Values estimated by a neural network for possibly hypothetical materials (not calculations)

ML-r2SCAN run on orthorhombic Sr4PdIn3 [Pmm2, No. 25] finished: E_f = -0.5 eV atom⁻¹
ML-r2SCAN run on orthorhombic Co2FeN3 [Imm2, No. 44] finished: estimated band gap = 0.0 eV
ML-r2SCAN run on tetragonal CaPdGe3 [I4mm, No. 107], V_Pd^0, μ_Pd at the Pd-rich limit finished: formation energy E_f = 1.9 eV
ML-r2SCAN+U run on Ni2ScAsO6 [R3], at 300 K finished: κL (isotopically pure) = 12 W/m·K
ML-r2SCAN with HSE06's shift run on Ge–Si–As–Te glass (9 at.% Ge, 14 at.% Si, 29 at.% As and 48 at.% Te) (remark: a learned potential made the glass; this method failed a lab check) finished: estimated Tauc bandgap Eg = 0.8 eV
ML-r2SCAN run on ScTaO4 [C2/c], (20-1) surface, from the bulk band edges finished: ionization energy = 6.6 eV
ML-r2SCAN run on VPt on ZnO(0001) finished: γ_int = -0.8 J/m2
ML-r2SCAN run on hexagonal AuRhS2 [P63/mmc, No. 194] finished: electronic contribution to the dielectric constant from r2SCAN = 12
ML-r2SCAN+rVV10 with HSE06 band edges run on ML MoSe2 on an Ag(110) electrode (remark: this method failed a lab check) finished: Schottky barrier height for electrons = 0.4 eV
ML-HSE06 run on triclinic Zn6TeWO12 [P-1, No. 2] finished: optical dielectric constant = 4.2
ML-HSE06 run on triclinic Ba6NaZr4BiS16 [P1, No. 1], (011) surface, from the bulk band edges finished: ionization energy = 5.4 eV
ML-r2SCAN run on orthorhombic Hf3SbN [Cmcm, No. 63], V_N^0, μ_N at the N-rich limit finished: formation energy E_f = 3.6 eV
ML-r2SCAN with HSE06 band edges run on NiB/6H-SiC(000-1) (remark: this method failed a lab check) finished: Schottky barrier height for electrons = 1.0 eV
ML-r2SCAN run on Ta2NbO8 [Cmm2], (221) surface finished: surface energy γ = 0.8 J/m2
ML-r2SCAN run on triclinic C8H10ClN3O [P-1, No. 2] finished: shear modulus G = 5 GPa
ML-r2SCAN run on orthorhombic HfNbAs4 [Pnnm, No. 58] finished: bulk modulus B0 = 126 GPa